Gd6Al2SiS14 (P3), point defect Cu_i by an ML model of the study of a defect (r²SCAN+rVV10, against HSE06's band edges) (remark: further charges may be stable) => defect formation energy at mid-gap under the most favorable growth conditions 0.85 eV
Ca3In2Si3O12 garnet, point defect La_Ca, at the defect's most favorable μ limit by ML-r²SCAN with HSE06 band edges (remark: further charges may be stable) => energy of defect formation with the Fermi level at the gap centre -0.44 eV
PtIn6Ge2O9 (Fm-3m), point defect P_Ge, at the defect's most favorable μ limit by ML-r²SCAN with HSE06 band edges (remark: further charges may be stable) => energy of defect formation with the Fermi level at the gap centre 0.38 eV
Sc2O2Se (P63/mmc), Ca on Sc's site, in the growth that favours it most by ML-r²SCAN with HSE06 band edges (remark: further charges may be stable) => energy of defect formation with the Fermi level at the gap centre 0.04 eV
MgZnS2 (P-4m2), F on S's site, in the growth that favours it most by ML-r²SCAN with HSE06 band edges (remark: further charges may be stable) => energy of defect formation with the Fermi level at the gap centre 1.02 eV
BaMgTe2O7 (Ama2), point defect N_O, at the defect's most favorable μ limit by ML-r²SCAN with HSE06 band edges (remark: further charges may be stable) => energy of defect formation with the Fermi level at the gap centre 3.93 eV
ordered Mg0.5Zn0.5O (R-3m), point defect Al_Zn, at the defect's most favorable μ limit by ML-r²SCAN with HSE06 band edges (remark: further charges may be stable) => energy of defect formation with the Fermi level at the gap centre -0.47 eV
bismuth selenide (Bi2Se3) (R-3m), point defect Sn_Se, at the defect's most favorable μ limit by ML-r²SCAN+rVV10 with HSE06 band edges (remark: further charges may be stable) => energy of defect formation with the Fermi level at the gap centre 1.24 eV
ordered Sc0.25Al0.75N (Pmn21), point defect In_i by an ML model of the study of a defect (r²SCAN, against HSE06's band edges) (remark: further charges may be stable) => defect formation energy at mid-gap under the most favorable growth conditions 5.88 eV
Sr2HfO3F2 (P4/nmm), point defect F_O, at the defect's most favorable μ limit by ML-r²SCAN with HSE06 band edges (remark: further charges may be stable) => energy of defect formation with the Fermi level at the gap centre -0.85 eV
Ag5ReO6 (C2/m), point defect V_Re, at the defect's most favorable μ limit by ML-r²SCAN with HSE06 band edges (remark: further charges may be stable) => energy of defect formation with the Fermi level at the gap centre 4.56 eV
Ca3Al2P4 (C2/c), Si on Al's site, in the growth that favours it most by ML-r²SCAN with HSE06 band edges (remark: further charges may be stable) => energy of defect formation with the Fermi level at the gap centre 0.57 eV